compound  functional  remark  density [g/cm³]
a-Zr–Mg–Ga–O (20.5 at.% Zr, 13.9 at.% Mg, 4.3 at.% Ga and 61.3 at.% O)  ML-r²SCAN+rVV10  a learned potential made the glass  4.8
amorphous Ga84B16 oxide  ML-r²SCAN+rVV10  a learned potential made the glass  4.8
a-SnGeSe (atomic ratio Sn:Ge:Se = 19:20:61)  ML-r²SCAN+rVV10  a learned potential made the glass  4.8
a-P–Ba–Si–O (18.2 at.% P, 16.5 at.% Ba, 1.1 at.% Si and 64.2 at.% O)  ML-r²SCAN+rVV10  a learned potential made the glass  4.2
a-Si–Sr–O–N (30.5 at.% Si, 10.2 at.% Sr, 35.6 at.% O and 23.7 at.% N)  ML-r²SCAN+rVV10  a learned potential made the glass  3.2
amorphous Ba33Sc31Te27C9 oxide  ML-r²SCAN+rVV10  a learned potential made the glass  4.8
a-In–Si–Al–Sn–O (14.5 at.% In, 9.3 at.% Si, 8.9 at.% Al, 4.5 at.% Sn and 62.8 at.% O)  ML-r²SCAN+rVV10  a learned potential made the glass  4.9
a-Al–Si–Ca–O (22.5 at.% Al, 11.2 at.% Si, 5 at.% Ca and 61.2 at.% O)  ML-r²SCAN+rVV10  a learned potential made the glass  2.8
a-La–Ti–Ta–O (18.4 at.% La, 11.3 at.% Ti, 5.7 at.% Ta and 64.5 at.% O)  ML-r²SCAN+rVV10  a learned potential made the glass  6.0
amorphous La40B38Si22 oxide  ML-r²SCAN+rVV10  a learned potential made the glass  4.3
a-Hf–Ge–O (23 at.% Hf, 10.3 at.% Ge and 66.7 at.% O)  ML-r²SCAN+rVV10  a learned potential made the glass  7.8
a-GeTeSe (atomic ratio Ge:Te:Se = 40:49:11)  ML-r²SCAN+rVV10  a learned potential made the glass  5.3
a-Si–Ba–Ca–O–N (24.7 at.% Si, 11.9 at.% Ba, 3.2 at.% Ca, 51.8 at.% O and 8.4 at.% N)  ML-r²SCAN+rVV10  a learned potential made the glass  3.7
a-Zr–Ta–Hf–O (21.1 at.% Zr, 8 at.% Ta, 2.9 at.% Hf and 68 at.% O)  ML-r²SCAN+rVV10  a learned potential made the glass  6.6
a-Zn–Si–In–Mg–O (21.1 at.% Zn, 10.3 at.% Si, 7.3 at.% In, 4.3 at.% Mg and 57 at.% O)  ML-r²SCAN+rVV10  a learned potential made the glass  4.7
amorphous N69B20Si5Co6  ML-r²SCAN  a learned potential made the glass  3.1